Crystal & Space group & Case & Method & Remark & Result \\
\hline
orthorhombic CoAsS(010) with a rock-salt MgO(100) overlayer & - & - & ML-r2SCAN+rVV10 with HSE06 band edges & - & hole barrier from MgO into CoAsS -0.4 eV \\
Si$_{10}$H$_{14}$ & P2$_{1}$/c & - & ML-r2SCAN+rVV10 & - & hole mass 1.4 m_e \\
SrSnSiS4 & P21/m & (10-2) surface, from the bulk band edges & ML-r2SCAN+rVV10 & - & ionization potential 5.4 eV \\
AgCrF$_{5}$ & C2/m & - & ML-r²SCAN & - & shear modulus of elasticity 22 GPa \\
SrMg$_{2}$Te$_{3}$H$_{6}$ & Pbam & - & ML-r²SCAN & without LO-TO splitting & ω$_{max}$(Γ) 2532 cm⁻¹ \\
β-(In$_{x}$Ga$_{1-x}$)$_{2}$O$_{3}$ (x = 0.25)/β-(Al$_{x}$Ga$_{1-x}$)$_{2}$O$_{3}$ (x = 0.375) heterostructure, pseudomorphic on β-Ga$_{2}$O$_{3}$(−201) & - & - & an ML model of a dielectric-dependent hybrid with spin–orbit coupling & this method failed a lab check & hole barrier from β-In$_{0.5}$Ga$_{1.5}$O$_{3}$ into β-Al$_{0.75}$Ga$_{1.25}$O$_{3}$ 0.4 eV \\
VSbBr$_{3}$ bilayer & - & - & ML-r2SCAN+rVV10 & this method failed a lab check & work of adhesion 0.21 J/m^2 \\
TiO$_{2}$(101) (I4$_{1}$/amd) with a monoclinic Li$_{3}$TaO$_{4}$(001) overlayer & - & - & ML-r2SCAN+rVV10 with HSE06 band edges & - & hole barrier from Li$_{3}$TaO$_{4}$ into TiO$_{2}$ -0.1 eV \\
Ba$_{0.5}$Pb$_{0.5}$Hf$_{0.5}$Ti$_{0.5}$O$_{3}$/SrZr$_{x}$Hf$_{1-x}$O$_{3}$ (x = 0.5) heterostructure, pseudomorphic on BaHf$_{0.25}$Ti$_{0.75}$O$_{3}$(001) & - & - & an ML model of a dielectric-dependent hybrid with spin–orbit coupling & this method failed a lab check & electron barrier from Ba$_{0.5}$Pb$_{0.5}$Hf$_{0.5}$Ti$_{0.5}$O$_{3}$ into SrZr$_{0.5}$Hf$_{0.5}$O$_{3}$ 1.5 eV \\
cubic InP(100) with a cubic PbSe(110) overlayer, coincidence cell 2 & - & - & ML-r2SCAN+rVV10 with HSE06 band edges & - & hole barrier from PbSe into InP 0.4 eV \\
ZnH$_{6}$C$_{5}$O$_{4}$ & P2/c & - & ML-r2SCAN and r2SCAN+rVV10 & - & static dielectric constant 3.9 \\
C$_{30}$H$_{30}$Dy$_{2}$F$_{2}$O$_{16}$ & P-1 & - & ML-HSE06 & 4f levels left out & predicted band gap 4.5 eV \\
MgAl$_{2}$C$_{2}$ & P-3m1 & oxygen replacing carbon ($\mathrm{O_{C}}$) & ML-HSE06 & further charges may be stable & (0/+1) charge transition level above the VBM 2.2 eV \\
amorphous SiO2/HfO2 with an oxide layer of 75% Nb and 25% Tc & - & - & ML-r²SCAN & a learned potential made the glass; this method failed a lab check; the HfO2 is largely crystalline & gate threshold voltage shift -0.29 V \\
Al$_{6}$ZnSn & P4/mmm & - & ML-r²SCAN & - & shear modulus of elasticity 25 GPa \\
SrAs$_{2}$Te$_{4}$(001) surface & P1 & - & ML-r2SCAN+rVV10 & - & surface energy per unit area 0.2 J/m^2 \\
L12 VRh$_{3}$(111) on a chalcopyrite-type CuPN$_{2}$(100) substrate & - & - & ML-r2SCAN+rVV10 with HSE06 band edges & this method failed a lab check & barrier height Φ$_{Bn}$ 2.2 eV \\
TiO2 & I41/amd & Nb on Ti's site & ML-HSE06 & further charges may be stable & (0/+1) charge transition level above the VBM 3.7 eV \\
NiSe$_{2}$O$_{5}$ & Pbcn & - & ML-r2SCAN+U & - & conduction-band effective mass 2.2 m_e \\
La$_{3}$Ta$_{4}$Si$_{4}$(013) surface & Immm & - & ML-r²SCAN & - & surface energy per unit area 1.6 J/m^2 \\
Ba$_{8}$Ni$_{2}$Rh(001) surface & C2/m & - & ML-r²SCAN & - & electron work function 2.3 eV \\
Ag2ZrSeO6 & R3 & neutral O vacancy, O-rich & ML-HSE06 & - & formation energy 1.5 eV \\
Sr2GeTeSe2 & Fdd2 & - & ML-HSE06+D3 & - & formation enthalpy -1.5 eV atom⁻¹ \\
Si$_{3}$PSeO & R3 & - & ML-r²SCAN & - & r2SCAN high-frequency relative permittivity 6.1 \\